{"formula": "amorphous As25Ge26Se39S10", "xc": "an ML model of a learned potential", "ρ_mass [g/cc]": 4.14}
{"formula": "amorphous Si55Al42Ti3 oxide", "xc": "an ML model of a learned potential", "ρ_mass [g/cc]": 2.42}
{"formula": "melt-quenched amorphous GaGeTeSe (atomic ratio Ga:Ge:Te:Se = 4:50:16:30)", "xc": "an ML model of a learned potential", "ρ_mass [g/cc]": 4.92}
{"formula": "melt-quenched amorphous Si–Y–Mg–Ti–O (15.4 at.% Si, 12 at.% Y, 6.8 at.% Mg, 3.4 at.% Ti and 62.4 at.% O)", "xc": "an ML model of a learned potential", "ρ_mass [g/cc]": 3.58}
{"formula": "melt-quenched amorphous Al–Sr–Ga–O (22.3 at.% Al, 14.6 at.% Sr, 6 at.% Ga and 57.1 at.% O)", "xc": "an ML model of a learned potential", "ρ_mass [g/cc]": 3.61}
{"formula": "amorphous Si43Al36Fe17Ti4 oxide", "xc": "an ML model of a learned potential", "ρ_mass [g/cc]": 2.68}
{"formula": "melt-quenched amorphous Y–Si–La–O–N (18.5 at.% Y, 14.6 at.% Si, 6.3 at.% La, 49.1 at.% O and 11.5 at.% N)", "xc": "an ML model of a learned potential", "ρ_mass [g/cc]": 4.63}
{"formula": "amorphous Al55Si36Sr9 oxynitride with 18% N", "xc": "an ML model of a learned potential", "ρ_mass [g/cc]": 2.95}